Estimates for ideal, clean interfaces

Compound & Method & Remark & Result \\
\hline
TiAl(001) [P4/mmm]/SnTe(100) [Fm3̄m] & ML-predicted r²SCAN+rVV10 & this method failed a lab check: work of separation & work of separation (WoS) 3.16 J/m² \\
FeAl₃Si₂(001) [Pbcn]/NbO(100) [Pm3̄m] & ML-predicted r²SCAN+rVV10 & - & work of separation (WoS) 3.75 J/m² \\
P4/nmm ZrSiSe(001) on I-42d SiO2(001) & ML-predicted r²SCAN+rVV10 & this method failed a lab check: work of separation & work of separation (WoS) 0.86 J/m² \\
ZrB₂(0001) [P6/mmm]/TbZn(111) [Pm3̄m] & ML-predicted r²SCAN+rVV10 & - & work of separation (WoS) 3.68 J/m² \\
I4/m Ti4O5(001) on P4/ncc Sr3SiO5(101) & ML-predicted r²SCAN+rVV10 & this method failed a lab check: work of separation & work of separation (WoS) 1.79 J/m² \\
P4/mmm MnIr(110) on Cmcm BaZnOS(011) & ML-predicted r²SCAN+rVV10 & this method failed a lab check: work of separation & work of separation (WoS) 1.57 J/m² \\
Zn(0001)/wurtzite-structured ZnO(112̄0) & ML-predicted r²SCAN+rVV10 & this method failed a lab check: a work of adhesion's change between two substrates & interfacial cleavage energy 1.02 J/m² \\
FeAl₃Si₂(001) [Pbcn]/NbRh₃(100) [Pm3̄m] & ML-predicted r²SCAN+rVV10 & - & work of separation (WoS) 5.21 J/m² \\